| formula | space group | theory | formation energy [eV/atom] |
|---|---|---|---|
| hexagonal Ti5NiSb3 | P6_3/mcm | ML-r²SCAN | -0.58 |